Predictions of a model fitted to DFT for known or invented materials:

Formula  Space group  Theory  Bulk modulus [GPa]
Sc2Ti3Si4  P2_1/c  ML-DFT (PBEsol)  132
RhLaO3  P6322  ML-r2SCAN meta-GGA  171